Estimated by a model fitted to DFT

Q: What does estimated r²SCAN+rVV10 give for the trigonal BeF2(10-10)/SiO2(100) (P41212) interface?
A: The work of interfacial separation is 2.22 J m-2.

Q: What does estimated r²SCAN+rVV10 give for the tetragonal AlInAs2(001) [zincblende (100)]/c-BN(100) interface?
A: The work of interfacial separation is 1.35 J m-2.

Q: What does estimated r²SCAN+rVV10 give for the hexagonal Ti(10-10)/tetragonal Pt3Ge(211) interface?
A: The work of interfacial separation is 5.74 J m-2.

Q: What does estimated r²SCAN+rVV10 give for the fcc Pt(111)/trigonal CaCd2Sb2(01-11) interface (remark: this method failed a lab check: work of separation)?
A: The work of interfacial separation is 2.43 J m-2.